Calculated results with some random noise added

{"formula": "monoclinic HfO2", "sg": "P21/c", "case": "extra, interstitial nitrogen atom paired with an extra, interstitial nitrogen atom", "xc": "approximate HSE06", "remark": "N_i can rearrange into a lower defect", "binding energy of the neutral pair [eV]": 2.66}